# Output of a DFT surrogate for possibly hypothetical materials

1. CaY2 in I4/mmm: ML-r²SCAN 66 component of the elastic stiffness tensor in Voigt notation 11.2 GPa
2. C40 HfSn2: ML-r²SCAN vibrational zero-point energy 21.5 meV/atom
3. SrV2O4(130) surface in C2221, No. 20: ML-r2SCAN+U energy of filled surface states above the top of the valence band 0.233 eV
4. hexagonal Mg (0001)/tetragonal CaHI (001) interface, fit 2: ML-r2SCAN+rVV10 shortest nearest-neighbour distance across the interface 3.69 Å